crystal	space group	case	theory	remark	result
bcc Li(100) on orthorhombic Ca$_{3}$VN$_{3}$(100)	-	-	ML-r2SCAN+rVV10	this method failed a lab check	interface separation energy 1.03 J m⁻²
YIrC$_{2}$(111) surface	Amm2, No. 38	-	ML-r2SCAN meta-GGA	-	work function φ 3.73 eV
SrY2S4	Pnma	U on Sr's site	ML-HSE06 hybrid DFT	further charges may be stable	(+1/0) level relative to the valence band maximum 1.97 eV
CrRu$_{2}$Ir$_{5}$	Fmm2, No. 42	-	ML-r2SCAN meta-GGA	-	bulk modulus K 331 GPa